Rough figures, taken from calculations and perturbed at random

compound & symmetry & case & method & remark & result \\
\hline
monoclinic ZrO$_2$ & - & niobium-silicon pair (Nb$_\text{Zr}$–Si$_\text{Zr}$) & approximate HSE06 hybrid DFT & some electrons of Nb_Zr–Si_Zr(-2) may be the host's own & transition level below conduction band (-2/-3) 0.49 eV \\
wurtzite ZnO & P6$_3$mc & silver on the zinc site (Ag$_\text{Zn}$) & approximate HSE06 hybrid DFT & - & transition level below conduction band (0/-1) 1.38 eV \\
α-quartz GeO2 & P3121 & Al on Ge's site next to interstitial H & approximate HSE06 hybrid DFT & the host may rearrange around Al_Ge–H_i(-2); at or just beyond a band edge in HSE06 & transition level below conduction band (0/-2) -0.07 eV \\
rutile TiO$_2$ & P4$_2$/mnm & aluminum on the titanium site (Al$_\text{Ti}$) & approximate HSE06 hybrid DFT & sensitive to the host's soft mode & transition level below conduction band (+1/0) 3.49 eV \\
HfZrO$_4$ & Pc & fluorine-gallium pair (F$_\text{O}$–Ga$_\text{Hf}$), atomically ordered alloy & approximate HSE06 hybrid DFT & - & transition level below conduction band (+1/0) 4.43 eV \\
quartz (SiO$_2$) & P3$_2$21 & carbon-magnesium pair (C$_\text{O}$–Mg$_\text{Si}$) & approximate HSE06 hybrid DFT & C_O–Mg_Si(+2) has rearranged away from the named sites; C_O–Mg_Si(+2) may not be converged; C_O–Mg_Si(+1) may not be converged & transition level below conduction band (+2/+1) 4.92 eV \\
c-Si & - & platinum-oxygen pair (Pt$_\text{Si}$–O$_\text{i}$) & approximate HSE06 hybrid DFT & - & transition level below conduction band (+1/0) 1.13 eV \\
zinc-blende BN & - & magnesium-magnesium pair (Mg$_\text{B}$–Mg$_\text{B}$) & approximate HSE06 hybrid DFT & - & transition level below conduction band (-1/-2) 3.44 eV \\
HfO2 & Pca21 & F on O's site & approximate HSE06 hybrid DFT & - & transition level below conduction band (+1/-1) 0.67 eV \\
MgO & Fm-3m & Li on Mg's site next to N on O's site & approximate HSE06 hybrid DFT & - & transition level below conduction band (0/-1) 4.57 eV \\
A-La$_2$O$_3$ & - & hydrogen-oxygen pair (H$_\text{i}$–O$_\text{i}$) & approximate HSE06 hybrid DFT & - & transition level below conduction band (+1/-1) 3.48 eV \\
α-Ge & - & silicon–vacancy pair (Si$_\text{Ge}$–V$_\text{Ge}$) & approximate HSE06 hybrid DFT & - & transition level below conduction band (-1/-2) 0.35 eV \\
beta-Si$_3$N$_4$ & - & phosphorus-titanium pair (P$_\text{Si}$–Ti$_\text{Si}$) & approximate HSE06 hybrid DFT & some electrons of P_Si–Ti_Si(-4) may be the host's own; P_Si–Ti_Si(-4) may not be converged; some electrons of P_Si–Ti_Si(-5) may be the host's own; P_Si–Ti_Si(-5) may not be converged & transition level below conduction band (-4/-5) 0.73 eV \\